Estimates, from a fitted model

Columns: ML-estimated total thermal conductivity [W/(m K)]; ML-estimated bulk modulus B [GPa]
NaFe3As3, 3.04 46.8
LiGdZnO2, 2.53 104
CoBrS, 4.77 26.0
YAgZrS4 [Imma, No. 74], 1.43 71
MgSnAs2, 5.6 54
ordered Ba0.75Sr0.25O, 1.56 79
NaTbCs2Br6 [Fm-3m, No. 225], 0.51 16.6
In0.8Fe0.2Se, 1.05 41.8
Si3B2O9, 8.1 65
Pb2NdIrO6, 1.54 125
Ca4GdAl3O10 [Cm, No. 8], 2.04 125
CsAuBrCl3, 0.493 11.1
Tl3SbSe3, 0.318 19.2
BaNbAg2F9, 0.495 41.9
PPbO, 3.06 34.1
NiO5Ti2, 3.89 179